# Properties predicted by machine learning

- ScMgZrN₃ (scandium magnesium zirconium nitride) (Cmcm), (023) facet: ML-DFT-r2SCAN IP 4.08 eV